Machine-learning estimates, not calculations

crystal; space group; system; method; remark; result
bulk 2H-MoS2; -; Al_Mo-Ba_Mo complex; ML-estimated HSE06; shallow levels aren't counted; -2/-3 level relative to the VBM 0.89 eV
cubic GaP; -; B replacing a Ga atom next to a Cu interstitial; estimated HSE06; shallow levels aren't counted; +1/-1 level relative to the VBM 1.8 eV
A-type La2O3; -; complex of a nitrogen atom occupying an oxygen site and phosphorus in place of one oxygen atom; ML-estimated HSE06; shallow levels aren't counted; ε(+4/+2) above the valence band maximum 2.41 eV
ferroelectric orthorhombic HfO2; -; Cu_i-Ni_i pair; ML-estimated HSE06; shallow levels aren't counted; energy of the -1/-2 transition above the valence band top 5.45 eV
4H-SiC; -; nearest-neighbour pair of B substituting for C and Mg occupying one Si site; estimated HSE06; shallow levels aren't counted; thermodynamic +1/0 level above the valence band 0.43 eV
Hf0.5Zr0.5O2 in hafnia's polar orthorhombic form, with Hf and Zr in alternate (001) planes; -; Ta substituting for Hf and one Ag atom in place of a host Hf atom on neighbouring sites; ML-estimated HSE06; shallow levels aren't counted; thermodynamic -2/-3 level above the valence band 5.15 eV
α-Al2O3; -; missing O atom beside W in place of one Al atom; estimated HSE06; shallow levels aren't counted; ε(+5/+4) above the valence band maximum 1.55 eV
cubic diamond (C); -; N on C's site next to interstitial Co; estimated HSE06; shallow levels aren't counted; position of the +1/0 level above the VBM 2.28 eV
wurtzite AlN; -; Sb on Al's site next to Si on Al's site; surrogate HSE06; shallow levels aren't counted; ε(-1/-2) above the valence band maximum 5.59 eV
tetragonal rutile SnO2; -; Li on the Sn sublattice and the Nb-on-Sn substitution on neighbouring sites; ML-HSE06; shallow levels aren't counted; transition level above valence band (+1/0) 0.49 eV
zinc-blende GaSb; -; N on Sb's site next to interstitial H; estimated HSE06; shallow levels aren't counted; location of ε(+1/-1) above the valence band edge 0.51 eV
cubic Y2O3; Ia-3; F on O's site next to In on Y's site; estimated HSE06; shallow levels aren't counted; ε(+1/-1) above the valence band maximum 4.7 eV
zinc-blende BAs; -; potassium atom occupying a boron site next to nitrogen in place of one arsenic atom; surrogate HSE06; shallow levels aren't counted; transition level above valence band (-1/-2) 1.32 eV
β-Ga2O3; C2/m; F on O's site next to interstitial Na; surrogate HSE06; shallow levels aren't counted; +2/0 level, VBM-referenced 4.16 eV
quartz (SiO2); P3221; Be_Si substitutional defect with Br on the O sublattice as its nearest neighbour; ML-estimated HSE06; shallow levels aren't counted; E(0/-1) − E_VBM 2.2 eV
zinc-blende GaAs; -; single O interstitial as a nearest neighbour of a single O atom replacing As; estimated HSE06; shallow levels aren't counted; transition level above valence band (+1/-1) 0.95 eV
wurtzite ZnO; -; Cu at an interstitial site with an empty Zn lattice site as its nearest neighbour; ML-estimated HSE06; shallow levels aren't counted; location of ε(0/-1) above the valence band edge 1.87 eV
hafnon, HfSiO4; -; first-neighbour pair formed by Ba on the Hf sublattice and Zn at a site normally held by Hf; surrogate HSE06; shallow levels aren't counted; E(-1/-2) − E_VBM 1.3 eV
β-Si3N4; P63/m; Zr replacing a Si atom beside Sb at a Si site; estimated HSE06; shallow levels aren't counted; +1/-1 ionization level above the VBM 3.36 eV
monoclinic ZrO2; -; W-on-Zr substitution with Ti substituting for Zr as its nearest neighbour; ML-predicted HSE06; shallow levels aren't counted; ε(+2/+1) above the valence band maximum 3.04 eV
crystalline InGaZnO4, with Ga and Zn ordered in rows; -; Ge_Zn-Ta_Ga complex; estimated HSE06; shallow levels aren't counted; location of ε(+4/+2) above the valence band edge 2.83 eV
diamond cubic silicon; -; substitutional tin complexed with a vanadium interstitial; ML-estimated HSE06; shallow levels aren't counted; trap level Et − Ev (+/0) 1.02 eV
zinc-blende ZnTe; -; Na_Zn-Fe_i complex; ML-HSE06; shallow levels aren't counted; transition level above valence band (+1/0) 0.56 eV
h-BN; P63/mmc; O_N substitutional defect and Na occupying one B site on neighbouring sites; ML-HSE06; shallow levels aren't counted; transition level above valence band (0/-1) 1.68 eV
rutile GeO2; -; substitutional Cd on the Ge sublattice next to a N atom occupying an O site; ML-HSE06; shallow levels aren't counted; +1/-1 charge-state transition energy above the VBM 1.51 eV
Si2N2O; Cmc21; C_N-Sc_Si complex; estimated HSE06; shallow levels aren't counted; +1/0 level relative to the VBM 0.49 eV
CuAu-type InGaAs2; -; W on Ga's site next to interstitial Fe, an ordered alloy; ML-predicted HSE06; shallow levels aren't counted; transition level for +2/+1 relative to the VBM 0.31 eV
cubic CaF2; -; nearest-neighbour configuration of interstitial Na and substitutional P on the Ca site; ML-HSE06; shallow levels aren't counted; transition level above valence band (+4/+2) 2.99 eV
bixbyite Sc2O3; -; 1NN complex of F occupying one O site with Ti substituting for Sc; ML-HSE06; shallow levels aren't counted; transition level above valence band (0/-1) 5.6 eV
zinc-blende InP; -; complex of substitutional gallium on the phosphorus sublattice and a hydrogen interstitial; ML-HSE06; shallow levels aren't counted; ε(0/-1) − E_V 0.76 eV
bixbyite In2O3; Ia-3; nearest-neighbour configuration of Fe on the In sublattice and Mg occupying one In site; surrogate HSE06; shallow levels aren't counted; transition level for 0/-1 relative to the VBM 1.18 eV
zinc-blende ZnS; -; single W atom replacing Zn in the first coordination shell of Sc substituting for Zn; ML-estimated HSE06; shallow levels aren't counted; energy of the +2/+1 transition above the valence band top 1.61 eV